{"formula": "Fd-3m LiZn(111) on P63/m AcBr3(10-11)", "xc": "ML-r2SCAN+rVV10 with HSE06 band edges", "remark": "this method failed a lab check", "electron injection barrier [eV]": 0.81}
{"formula": "NdLaO3", "sg": "#62", "xc": "ML-GW (G0W0@HSE06)", "remark": "4f levels left out", "predicted energy band gap [eV]": 6.87}